The numbers that follow are not calculations or measurements: all are machine-learned estimates of what the specified method would give. Some random noise has been added.

The table lists the ML-HSE06 cumulative binding energy for the TeBe3V complex in germanium (remark: all defects neutral) as 4.6 eV.
Using ML-HSE06, we find that the trap binding energy (last interstitial only, all species neutral, positive if trapped) for the vacancy-dopant cluster Te2V in Si (Fd-3m) with interstitial Zr attached is 2.14 eV.
For the O interstitial next to Sc on the Ge sublattice in SiGe (F-43m), the ML-HSE06 pair binding strength (energy by which the neutral pair lies below its separate neutral constituents) is about 1.1 eV.
For a single W interstitial immediately neighbouring a single Sn atom replacing Ge in SiGe (F-43m), the neutral-pair binding energy at the ML-HSE06 level of theory is about 0.2 eV.
Note that the ML-HSE06 total complex binding energy (summed formation energies of the neutral constituents minus that of the neutral cluster) for the vacancy-dopant cluster Al2MgV in germanium is 2.6 eV.
[ML-HSE06] The neutral-pair binding energy (positive when the pair is more stable than its separate neutral parts) for the nearest-neighbour configuration of the Te-on-Si substitution and a substitutional Zn atom in Si (Fd-3m) is 2.7 eV.
The ML-HSE06 incremental interstitial binding energy for an extra Nb atom between lattice sites attached to the MgV complex in germanium (remark: all defects neutral) is 2.5 eV.
